## CaY<sub>4</sub>Mg<sub>5</sub>PdAu<sub>3</sub> (Pm)
ML-DFT (r2SCAN) results
shear modulus: 21.7 GPa

## film of Co (100) (Fm-3m) on TmNiSb (100) (F-43m)
ML-r2SCAN+rVV10 with HSE06 band edges results
remark: this method failed a lab check; 4f levels left out
electron barrier: 0.23 eV

## Sr<sub>3</sub>Hf<sub>2</sub>O<sub>7</sub>(1 3 1) surface (Cmcm)
ML-BEEF-vdW, on RPBE's structures results
adsorption energy of H by BEEF-vdW: 0.59 eV

## GeSe2 (P21/c), Al on Ge's site
ML-r2SCAN+rVV10 with HSE06 band edges results
remark: further charges may be stable
transition level above valence band (0/-1): 0.64 eV

## SrMg<sub>2</sub>Pd<sub>2</sub> (P-6)
ML-DFT (r2SCAN) results
formation energy: -0.57 eV/atom

## CdZnSiSe<sub>4</sub> (P222)
ML-DFT (r2SCAN) results
estimated band gap: 2.12 eV

## LaPt<sub>5</sub>Al<sub>2</sub> (Immm)
ML-DFT (r2SCAN) results
plasma frequency: 4.27 eV

## Ba<sub>4</sub>In<sub>2</sub>Te<sub>2</sub>Se<sub>5</sub> (P4/mbm)
ML-hybrid DFT (HSE06) results
electronic permittivity: 6.09

## Ca<sub>3</sub>Cu<sub>4</sub>Pt<sub>4</sub>(0 1 1) surface (Immm)
ML-DFT (r2SCAN) results
surface energy: 1.20 J/m2

## CaMgBe<sub>4</sub>N<sub>4</sub>(0001) surface (P-3m1)
ML-r2SCAN+rVV10 results
surface energy: 1.45 J/m2

## K<sub>3</sub>LiZr<sub>3</sub>S<sub>8</sub> (R-3m)
ML-hybrid DFT (HSE06) results
estimated band gap: 2.25 eV

## GeIrAsO<sub>6</sub> (Amm2)
ML-hybrid DFT (HSE06) results
estimated band gap: 1.18 eV